Estimates, from a fitted model

Table. ML-estimated band gap [eV].
RbYTeZnSe5 = 1.73
RbHgAlSe3 = 2.34
La3Ni2O6.9S0.1 = 2.62
TiSe1.9O0.1 = 0.04
HgMg0.55Zn2.45S4 = 2.56
Y3In5O12 = 3.75
RbBiP2S6 = 2.32
La4Cd(SbS5)2 = 1.91
SrYAgS3 = 2.73
monoclinic Tb0.7La0.3TaO4 (P2/c, #13) = 4.69
SrLa4Zr0.8Ti3.2O15 = 3.89
Sr2PtO4 = 1.85
CuCS0.7F0.3NI0.01 = 3.79
ZnGa2SnSe6 = 2.06
CsBaI3 = 5.19
Ba3AlCdAgAs4 = 1.16
MnMo2Te4 = 0.21
CsSc7O11 = 5.32
La5ZrN6 = 1.48
Ba3Al0.19Ga0.81O4Cl = 4.80
Dy2Si2S2O5 = 4.36
Cu0.265Ag0.265Fe0.54Cr2.05Se4 = 0.61
Pt0.95Au0.05As2 = 0.56
FeAl(RuO3)3 = 0.66
TeH3CO3 = 3.57
SrLaPO5 = 6.81
tetragonal CeTeAs (P4/nmm, #129) = 0.52
Mg(GaC)2 = 2.01
Te0.83Se0.17 = 0.53
Nd0.4La0.6OBr = 4.97
Ba3Co2S5Cl2 = 1.54
Sr2TeO = 3.19